ML estimates for possibly hypothetical materials

monolayer ZrSe2 on Zr(10-10); ML-r2SCAN+rVV10 with HSE06 band edges (remark: this method failed a lab check); barrier height Φ$_{Bn}$: 0.37 eV